Surrogate-model predictions for real and hypothetical materials (not first-principles results):

[ML-r2SCAN+rVV10] HfN(100) grown on cubic TaN(100), lattice match 2 (remark: this method failed a lab check): work of separation = 3.1 J/m²
[ML-r2SCAN+rVV10] bcc W(110) grown on Si₃Ge(110) [diamond structure (100)], lattice match 3 (remark: this method failed a lab check): work of separation = 3.8 J/m²
[ML-r2SCAN+rVV10] YGe₃(001) grown on hexagonal MoS₂(0001) (remark: this method failed a lab check): work of separation = 0.5 J/m²
[ML-r2SCAN+rVV10] F-43m NbFeSb(100) on Pnma Nd2S3(101) (remark: this method failed a lab check): work of separation = 1.6 J/m²
[ML-r2SCAN+rVV10] HoHg(110) grown on Sb₂Se₃(101) (remark: this method failed a lab check): work of separation = 2.0 J/m²
[ML-r2SCAN+rVV10] PrPt₂(111) grown on Bi₂Al₄O₉(010) (remark: this method failed a lab check): work of separation = 2.7 J/m²
[ML-r2SCAN+rVV10] AgCuS(110) grown on monoclinic Ga₂O₃(100) (remark: this method failed a lab check): work of separation = 0.5 J/m²
[ML-r2SCAN+rVV10] Im-3m Li(110) on Cmcm Pd3S(001) (remark: this method failed a lab check): work of separation = 2.7 J/m²
[ML-r2SCAN+rVV10] Pmc21 InGaN2(100) [wurtzite (11-20)] on Fm-3m SnF3(110) (remark: this method failed a lab check): work of separation = 1.2 J/m²
[ML-r2SCAN+rVV10] Pnma LaLuO3(001) on Fm-3m Cs2GeF6(111) (remark: this method failed a lab check): work of separation = 0.5 J/m²
[ML-r2SCAN+rVV10] IrO₂(100) grown on DyNiSb(110) (remark: this method failed a lab check): work of separation = 3.3 J/m²
[ML-r2SCAN+rVV10] KBiS₂(101̄4) grown on cubic GaN(110) (remark: this method failed a lab check): work of separation = 1.0 J/m²